ML estimates for possibly hypothetical materials (not first-principles results).

When Cmc21 WP2(111) on Cmcm Sr2Ta2O7(010) is calculated with ML-r2SCAN+rVV10 with HSE06 band edges (remark: this method failed a lab check), the n-type Schottky barrier is 0.51 eV.
When a hexagonal Mn5Ge3(0001) contact to hexagonal InN(0001)B, coincidence cell 2 is calculated with ML-r2SCAN+rVV10 with HSE06 band edges (remark: this method failed a lab check), the n-type Schottky barrier is -0.79 eV.
When a monoclinic MoTe2(001) contact to cubic ZrCoBi(110) is calculated with ML-r2SCAN+rVV10 with HSE06 band edges (remark: this method failed a lab check), the n-type Schottky barrier is 0.64 eV.
We ran ML-r2SCAN+rVV10 with HSE06 band edges on an orthorhombic TaNi3(001) contact to orthorhombic Ag2SO4(001) (remark: this method failed a lab check) and found that its n-type Schottky barrier is 1.12 eV.
When a cubic YNi2(111) contact to tetragonal AgGaTe2(110) is calculated with ML-r2SCAN+rVV10 with HSE06 band edges (remark: this method failed a lab check), the n-type Schottky barrier is 0.34 eV.
We ran ML-r2SCAN+rVV10 with HSE06 band edges on a hexagonal NbGe2(0001) contact to tetragonal Sm2O2Te(102) (remark: this method failed a lab check; 4f levels left out) and found that its n-type Schottky barrier is 0.90 eV.
When a tetragonal YSi2(103) contact to cubic CuI(100) is calculated with ML-r2SCAN+rVV10 with HSE06 band edges (remark: this method failed a lab check), the n-type Schottky barrier is 1.85 eV.
When Im-3m Ta(110) on F-43m ScNiSb(110) is calculated with ML-r2SCAN+rVV10 with HSE06 band edges (remark: this method failed a lab check), the n-type Schottky barrier is 0.17 eV.
We ran ML-r2SCAN+rVV10 with HSE06 band edges on P213 RhSi(100) on Ia-3 Lu2O3(100), fit 3 (remark: this method failed a lab check) and found that its n-type Schottky barrier is 2.28 eV.
When a cubic Mo(100) contact to orthorhombic Sb2S3(100) is calculated with ML-r2SCAN+rVV10 with HSE06 band edges (remark: this method failed a lab check), the n-type Schottky barrier is 0.86 eV.
We ran ML-r2SCAN+rVV10 with HSE06 band edges on a cubic Mo(110) contact to cubic MgS(100) (remark: this method failed a lab check) and found that its n-type Schottky barrier is 0.47 eV.
We ran ML-r2SCAN+rVV10 with HSE06 band edges on a cubic YAg(100) contact to cubic Li2S(110), coincidence cell 2 (remark: this method failed a lab check) and found that its n-type Schottky barrier is 0.82 eV.
When a cubic LaMg(110) contact to monoclinic BiSe2(10-1) is calculated with ML-r2SCAN+rVV10 with HSE06 band edges (remark: this method failed a lab check), the n-type Schottky barrier is 0.25 eV.
When a W(110) (Im-3m) contact to cubic BAs(111)B is calculated with ML-r2SCAN+rVV10 with HSE06 band edges (remark: this method failed a lab check), the n-type Schottky barrier is 1.20 eV.
When a hexagonal Co(0001) contact to rhombohedral NaErS2(10-14) is calculated with ML-r2SCAN+rVV10 with HSE06 band edges (remark: this method failed a lab check; 4f levels left out), the n-type Schottky barrier is 0.73 eV.
When a cubic HoMg(100) contact to cubic BaSnO3(110) is calculated with ML-r2SCAN+rVV10 with HSE06 band edges (remark: this method failed a lab check; 4f levels left out), the n-type Schottky barrier is -0.87 eV.